# ML estimates for real and hypothetical materials

## Fe82Zn5B13 metallic glass (at.%)
ML-r2SCAN results
remark: a learned potential made the glass; the modulus is about 15% above a fully relaxed glass's
elastic modulus (E): 153 GPa

## a-Ge37Si30Se33 (at.%)
ML-r2SCAN+rVV10 results
remark: a learned potential made the glass
elastic modulus (E): 52.2 GPa

## amorphous Ta47La30Si15Sr8 oxide
ML-r2SCAN+rVV10 results
remark: a learned potential made the glass
elastic modulus (E): 80 GPa

## a-Sr0.49Si0.43B0.08O0.91N0.37
ML-r2SCAN+rVV10 results
remark: a learned potential made the glass
elastic modulus (E): 70 GPa

## amorphous Nb29Se71
ML-r2SCAN+rVV10 results
remark: a learned potential made the glass
elastic modulus (E): 28.9 GPa

## a-(Ta2O5)0.459(SiO2)0.496(Al2O3)0.045
ML-r2SCAN+rVV10 results
remark: a learned potential made the glass
elastic modulus (E): 78 GPa

## amorphous Si54W46 oxide
ML-r2SCAN+rVV10 results
remark: a learned potential made the glass
elastic modulus (E): 44.1 GPa

## a-(Al2O3)0.508(ZrO2)0.312(PbO)0.125(Nb2O5)0.055
ML-r2SCAN+rVV10 results
remark: a learned potential made the glass
elastic modulus (E): 125 GPa

## a-(Ta2O5)0.544(ZrO2)0.4(Ga2O3)0.056
ML-r2SCAN+rVV10 results
remark: a learned potential made the glass
elastic modulus (E): 100 GPa

## a-Ge3Te81Se16 (at.%)
ML-r2SCAN+rVV10 results
remark: a learned potential made the glass
elastic modulus (E): 18.3 GPa

## Ni72Co6Si22 metallic glass (at.%)
ML-r2SCAN results
remark: a learned potential made the glass; the modulus is about 15% above a fully relaxed glass's
elastic modulus (E): 131 GPa

## a-In2O3–Ga2O3–ZnO (56.6 mol% In2O3, 20.4 mol% Ga2O3, 23 mol% ZnO)
ML-r2SCAN+rVV10 results
remark: a learned potential made the glass
elastic modulus (E): 108 GPa